Learned estimates of DFT results for real and hypothetical materials

1. amorphous 61ZrO<sub>2</sub>–33WO<sub>3</sub>–6SiO<sub>2</sub> (mol%): ML-r2SCAN+rVV10 (remark: a learned potential made the glass) formation energy -3.0 eV/atom
2. PtBi/Si (111) Schottky contact, with segregated Al: ML-r²SCAN interface energy -0.2 J/m²